Surrogate-model predictions

A Mn_i interstitial beside a S_N substitution in wurtzite AlN was studied in ML-estimated HSE06, where its pair binding energy (S_N(+1) + Mn_i(+2) → S_N–Mn_i(+3)) equals -1.34 eV.
A nearest-neighbor pair of a Ca_Mg substitution and a B atom occupying a Mg site in rock-salt MgO was studied in ML-predicted HSE06, where its binding energy (attraction positive) for B_Mg(+1) + Ca_Mg(+1) → B_Mg–Ca_Mg(+2) equals 0.51 eV.
Within estimated HSE06, a nearest-neighbor pair of silicon substituting for lanthanum and cadmium in place of one lanthanum atom in hexagonal La2O3 is found to have a binding energy (positive if they attract) (Cd_La(-3) + Si_La(-1) → Cd_La–Si_La(-4)) of 0.36 eV.
Pd at a site normally held by Si directly beside a single Mn interstitial in diamond cubic Si in Fd-3m was studied in ML-predicted HSE06, where its binding energy for E_F pinned at the valence band's top equals 0.52 eV.
Within estimated HSE06, I_i with charge -1 in YOF (rhombohedral) is found to have a migration enthalpy of 1.26 eV.
Within ML-HSE06, Se on the N site paired with a W_B substitution in bulk hexagonal BN is found to have a binding energy of the pair in charge state -1 of 2.43 eV.
An extra, interstitial O atom beside Y in place of one Ga atom in wurtzite GaN was studied in estimated HSE06 (remark: shallow levels aren't counted), where its transition level below conduction band (0/-2) equals 0.75 eV.
The nearest-neighbour configuration of O at an interstitial site and Sc substituting for Si in 4H-SiC was studied in estimated HSE06 (remark: shallow levels aren't counted), where its location of ε(+1/0) above the valence band edge equals 0.54 eV.
W occupying one Hf site adjacent to the Sc_Hf substitutional defect in ferroelectric orthorhombic HfO2 was studied in ML-predicted HSE06, where its fixed-charge binding energy (q = -4) equals -0.29 eV.
Within ML-HSE06, the As_Zr-Hf_O complex in Hf0.5Zr0.5O2 in hafnia's polar orthorhombic form, with Hf and Zr in alternate (001) planes is found to have a binding energy in the neutral charge state of 3.73 eV.
A Ge_Ti substitution next to interstitial N in anatase TiO2 was studied in estimated HSE06 (remark: shallow levels aren't counted), where its energy of the +1/0 transition above the valence band top equals 2.38 eV.
Within surrogate HSE06, a Na atom occupying a Ge site beside a B_Ge substitution in rutile GeO2 is found to have a binding energy for E_F pinned at the conduction band's bottom of -0.6 eV.